These calculated values have been blurred a little, so none is exact.

In the approximate DFT (r2SCAN) description of a pair made of a magnesium-on-silicon substitution and a magnesium-on-silicon substitution in 4H-SiC (remark: Mg_Si–Mg_Si(-4) may not be converged; Mg_Si–Mg_Si can rearrange into a lower defect), the E(3-/4-) - E_VBM is 2.12 eV.
The predicted complex binding energy (O_N⁻ + O_N⁺ ⇌ (O_N–O_N)⁰, isolated defects minus complex) for a pair made of an oxygen-on-nitrogen substitution and an oxygen-on-nitrogen substitution in β-Si3N4 (remark: the host may rearrange around O_N(-1)), using approximate hybrid DFT (HSE06), is about 0.99 eV.
In the case of the tetragonal BaTiO3 (110)/PrCuS2 (110) heterojunction (remark: 4f levels left out), the ΔEv (BaTiO3 relative to PrCuS2) from approximate r²SCAN+rVV10 with HSE06 band edges is -2.88 eV.
With the approximate hybrid DFT (HSE06) functional, the barrier to migration along the (0 0 1) plane for fluorine interstitial migration in rhombohedral LaAlO3 (q = +1) (remark: r2SCAN's barrier changed by +0.34 eV from the smaller supercell to the larger, so it may not be converged in the cell's size; At the highest saddle the closed shell isn't the lowest electronic state) works out to 2.61 eV.
The approximate hybrid DFT (HSE06) complex binding energy (neutral defects, isolated defects minus complex) for Ti on Al's site next to Zn on Al's site in wurtzite AlN (P63mc) is 3.4 eV.
